Estimated by a model fitted to DFT

- β-Ga2O3, Mg at a Ga site paired with Se in place of one O atom: ML-predicted HSE06 (remark: shallow levels aren't counted) E(+5/+3) − E_VBM 1.16 eV
- sapphire (Al2O3), Se_O-Mn_i complex: ML-predicted HSE06 (remark: shallow levels aren't counted) CBM-referenced depth of ε(+2/+1) 4.6 eV
- baddeleyite (ZrO2), nearest-neighbour pair of the Ni interstitial and a single Ga atom replacing O: ML-HSE06 binding energy (positive if they attract) (Ga_O(+3) + Ni_i(+2) → Ga_O–Ni_i(+5)) -0.26 eV
- ceria (CeO2), nearest-neighbor pair of P in place of one Ce atom and Ga on the O site: surrogate HSE06 energy gain upon Ga_O(+3) + P_Ce(+1) → Ga_O–P_Ce(+4) 1.74 eV
- β-SiC, beryllium atom at an interstitial site next to interstitial nickel: surrogate HSE06 neutral binding energy 0.63 eV
- zinc-blende GaAs, substitutional Cl on the As site and a single Ga vacancy side by side: ML-predicted HSE06 charge-neutral pair binding energy 3.54 eV
- silicon, complex of La substituting for Si and S in place of one Si atom: ML-HSE06 pair binding energy for a Fermi level at the valence band's top 1.09 eV
- Y2O3, Cl(i), q = +1, bixbyite: ML-predicted r2SCAN long-range migration barrier 1.63 eV
- anatase TiO2, single Li interstitial in the first coordination shell of the S_O substitutional defect: ML-predicted HSE06 (remark: shallow levels aren't counted) transition level for +5/+3 relative to the VBM 1.96 eV
- wurtzite GaN [P63mc], complex of In replacing a Ga atom and Y replacing a Ga atom: ML-estimated HSE06 charge-neutral pair binding energy -0.05 eV
- InGaZnO4 [P2/m], N on O's site next to Y on In's site, an ordered alloy: surrogate HSE06 E_B (neutral) -0.18 eV
- sinoite (Si2N2O), substitutional Sn on the Si sublattice beside Mg in place of one Si atom: ML-estimated HSE06 (remark: shallow levels aren't counted) -2/-4 level relative to the VBM 5.81 eV
- SiGe [F-43m], C interstitial [-2], ordered zinc-blende: ML-r2SCAN migration barrier 0.84 eV
- 2H-MoS2 [P63/mmc], substitutional Mg on the Mo site immediately neighbouring Al on the Mo sublattice: ML-estimated HSE06 fixed-charge binding energy (q = -2) 0.58 eV
- beta-Si3N4 [P63/m], Li on the Si sublattice and O substituting for N side by side: estimated HSE06 E_B (neutral) 5.42 eV
- diamond-cubic Ge [Fd-3m], vacancy of Ge next to interstitial Fe: surrogate HSE06 stabilization energy of the pair in v_Ge(-2) + Fe_i(+1) → v_Ge–Fe_i(-1) 1.79 eV
- bulk hexagonal BN, interstitial N atom adjacent to the Cu_i defect: ML-estimated HSE06 (remark: shallow levels aren't counted) transition level below conduction band (-1/-2) 0.67 eV
- diamond, Mn_i interstitial beside a Si atom occupying a C site: ML-HSE06 pair binding energy (Si_C(0) + Mn_i(+2) → Si_C–Mn_i(+2)) 0.4 eV
- litharge-type SnO, nearest-neighbour configuration of B on the Sn sublattice and C occupying one Sn site: ML-predicted HSE06 binding energy associated with B_Sn(+1) + C_Sn(+2) → B_Sn–C_Sn(+3) 0.6 eV
- GeO2 [P3121], migration of interstitial Sr, α-quartz, charge +2: estimated HSE06 diffusion barrier 0.4 eV
- SrTiO3 [I4/mcm], interstitial Al in charge state +3, tetragonal: estimated r2SCAN kinetic barrier to long-range diffusion 1.04 eV
- GaSb, Ta_int in the +3 charge state, zinc-blende: ML-predicted r2SCAN rate-limiting migration barrier 1.47 eV
- hafnon, HfSiO4, N-on-O substitution adjacent to Nb occupying one Hf site: ML-HSE06 binding energy (positive if they attract) (N_O(+5) + Nb_Hf(+1) → N_O–Nb_Hf(+6)) -1.79 eV
- hexagonal La2O3, Cl_O substitution next to lithium at a lanthanum site: ML-predicted HSE06 (remark: shallow levels aren't counted) ε(-1/-2) − E_V 5.26 eV
- cubic GaP, nearest-neighbour pair of As on the Ga sublattice and one Na atom in place of a host Ga atom: ML-estimated HSE06 (remark: shallow levels aren't counted) transition level above valence band (+1/0) 0.05 eV
- orthorhombic NiSi, As_Ni–V_Ni complex: ML-estimated r2SCAN long-range migration barrier 2.25 eV
- zinc-blende ZnS, Mn interstitial as a nearest neighbour of a single Re atom replacing Zn: ML-predicted HSE06 (remark: shallow levels aren't counted) (+3/+2) level measured from the valence band maximum 0.31 eV
- B3 AlAs, Cl interstitial beside Na at an Al site: ML-estimated HSE06 neutral complex dissociation energy 2 eV
- rhombohedral LiTaO3, interstitial Ru carrying total charge +1: ML-predicted r2SCAN long-range migration barrier 1.88 eV
- rock-salt MgO, one Cu atom in place of a host Mg atom in the first coordination shell of a vacancy left by a missing O atom: estimated HSE06 binding energy (positive if they attract) (Cu_Mg(-1) + v_O(0) → Cu_Mg–v_O(-1)) 0.77 eV
- bulk 2H-WS2, Ga interstitial [+1]: ML-predicted r2SCAN migration barrier 1.32 eV
- ZrSiO4 [I41/amd], nearest-neighbour pair of Mg on the Zr sublattice and In at a site normally held by Zr: ML-HSE06 binding energy (positive if they attract) (In_Zr(-1) + Mg_Zr(0) → In_Zr–Mg_Zr(-1)) 0.28 eV